# Values estimated by a neural network for real and hypothetical materials

ordered Ca$_{4}$Bi$_{3}$SbSe$_{2.5}$S$_{7.5}$ (space group No. 14), Sn-for-Bi substitution (SnBi), at the allowed chemical potentials that minimize its formation energy
functional: ML-r2SCAN+rVV10 with HSE06 band edges
remark: further charges may be stable
formation energy with Fermi level in mid gap: 0.23 eV

non-crystalline silicon tantalum lanthanum oxynitride (Ta/(Si+Ta+La) = 0.1, La/(Si+Ta+La) = 0.04, N/(N+O) = 0.1)
functional: ML-DFT (r2SCAN)
remark: a learned potential made the glass
estimated gap with tail states: 3.15 eV

Ta$_{2}$Na$_{5}$Fr$_{2}$S$_{5}$Cl$_{7}$ (space group No. 52)
functional: ML-r2SCAN+rVV10
mean electron mass: 4.3 electron masses

Er2(SO4)3 (space group Pbcn), (110) surface
functional: ML-DFT (r2SCAN)
surface energy: 0.61 J/m²

LaIn$_{7}$As$_{8}$ (space group No. 216), Na at an interstitial site ($\mathrm{Na_{i}}$), at the allowed chemical potentials that minimize its formation energy
functional: ML-r2SCAN+rVV10 with HSE06 band edges
remark: further charges may be stable
formation energy with Fermi level in mid gap: -0.04 eV

ZnNi$_{2}$Ba (space group No. 166)
functional: ML-r2SCAN+rVV10
estimated band gap: 0.00 eV

HgAg$_{2}$SiTeS$_{3}$ (space group No. 31)
functional: ML-hybrid DFT (HSE06)
estimated band gap: 1.26 eV

IrFeV$_{2}$(111) (space group No. 129)
functional: ML-DFT (r2SCAN)
adsorption energy of H by r2SCAN: -0.92 eV

VZr$_{2}$Sr$_{3}$Si$_{9}$ (space group No. 12)
functional: ML-DFT (r2SCAN)
resistivity at 300 K: 80 μΩ cm

C15H10BrFO (space group P-1)
functional: ML-r2SCAN+rVV10
hole mass: 8.0 m_e

SiTaO4 (space group Pc)
functional: ML-r2SCAN+U
mean electron mass: 2.67 electron masses

Al$_{3}$AgY$_{4}$ (space group No. 123)
functional: ML-DFT (r2SCAN)
estimated band gap: 0.00 eV

W (111)–1L WSe$_{2}$ interface
functional: ML-r2SCAN+rVV10 with HSE06 band edges
remark: this method failed a lab check
electron barrier: 0.70 eV

Pd(111) on TaN(10−11) (ε-TaN structure)
functional: ML-r2SCAN+rVV10
remark: this method failed a lab check
work of separation: 3.66 J/m²

Co2Si-structured Ni$_{2}$Si (210)–CuPd (110) interface
functional: ML-r2SCAN+rVV10
remark: this method failed a lab check
work of separation: 3.66 J/m²

AlPt$_{2}$Ta$_{2}$Sb (space group No. 122), temp. 300 K
functional: ML-DFT (r2SCAN)
isotopically pure lattice thermal conductivity: 19.4 W/(m K)